Machine-learning estimates, not calculations

| formula | symmetry | case | method | remark | result |
|---|---|---|---|---|---|
| monoclinic HfO2 | P2_1/c | Ba_Hf–Hf_i | ML-predicted HSE06 hybrid DFT | - | binding energy (positive if they attract) (Ba_Hf(-2) + Hf_i(+4) → Ba_Hf–Hf_i(+2)) 2.66 eV |
| 3C-SiC | F-43m | Cd_C–O_i | ML-estimated HSE06 hybrid DFT | - | binding energy (positive if they attract) (Fermi level at the conduction band's bottom) 0.2 eV |
| sapphire (Al2O3) | - | Mg_Al–Na_Al | ML-HSE06 hybrid DFT | - | binding energy (positive if they attract) (Mg_Al(-1) + Na_Al(0) → Mg_Al–Na_Al(-1)) 0.5 eV |
| beta-Si3N4 | P63/m | Fe on Si's site next to Si on N's site | ML-estimated HSE06 hybrid DFT | shallow levels aren't counted | transition level below conduction band (+1/0) 3.77 eV |